| Formula | Space group | Case | Theory | Remark | Result |
|---|---|---|---|---|---|
| Ca3Mo9Ru2 | Immm | - | ML-r2SCAN meta-GGA | - | free-carrier plasma frequency 3.76 eV |
| Al0.125Ga0.875As/In0.4375Al0.5625As0.5625Sb0.4375 on In0.8125Al0.1875As(001) | - | - | ML-HSE06 + SOC | this method failed a lab check | valence band lineup (Al0.125Ga0.875As measured from In0.4375Al0.5625As0.5625Sb0.4375) 0.08 eV |
| α-Cr | - | Al at infinite dilution | ML-r2SCAN meta-GGA | - | ΔH_sol (elemental solute reference) -0.40 eV |
| KLi4NbO5 | P-1 | fluorine replacing oxygen (FO) | ML-HSE06 hybrid DFT | further charges may be stable | E(+1/0) - E_VBM 4.37 eV |
| Ga0.4375In0.5625As/Ga0.6875In0.3125As (substrate: In0.25Al0.25Ga0.5As0.3125P0.6875(001)) | - | - | ML-HSE06 + SOC | this method failed a lab check | valence band lineup (In0.5625Ga0.4375As measured from In0.3125Ga0.6875As) 0.08 eV |
| barium titanate/lead zirconate (substrate: SrTiO3(001)) | - | - | an ML model of a dielectric-dependent hybrid + SOC | this method failed a lab check | conduction band lineup (PbZrO3 measured from BaTiO3) 0.57 eV |
| MgSn4V | I4/mcm | (211) facet | ML-r2SCAN meta-GGA | - | surface formation energy 0.69 J/m2 |
| antimony(0001) coating on α-MoB-type tungsten monoboride (112) | - | - | ML-r2SCAN+rVV10 | this method failed a lab check | W_sep 1.11 J/m2 |
| TiTa3N6 | Ia-3 | - | ML-r2SCAN meta-GGA | - | modulus of rigidity (G) 144 GPa |
| amorphous SiO2/HfO2 with a mixed-oxide dipole layer (75% Ti, 25% Ce) | - | - | ML-r2SCAN meta-GGA | a learned potential made the glass; this method failed a lab check; the HfO2 is largely crystalline | V_t shift -0.299 V |
| AsCsLi4S4 | P21 | - | ML-HSE06 hybrid DFT | - | estimated bandgap energy 3.06 eV |
| O5SiY2 | Pnma | - | ML-HSE06 hybrid DFT | - | formation energy per atom -3.50 eV/atom |
| Mg3Ga3N5 | P-1 | (100) surface | ML-r2SCAN meta-GGA | - | valence band maximum below the vacuum level 4.41 eV |
| Zn3InGaN4 | Pca21 | - | ML-r2SCAN meta-GGA | - | estimated bandgap energy 0.20 eV |
| Ca2SiO3Cl2 | Pccn | - | ML-r2SCAN meta-GGA | - | isotope-pure κ_ph at room temperature, averaged over directions (BTE, r2SCAN) 1.48 W/mK |
| CaCu5In2Pd11Zn | R3m | - | ML-r2SCAN meta-GGA | - | free-carrier plasma frequency 4.26 eV |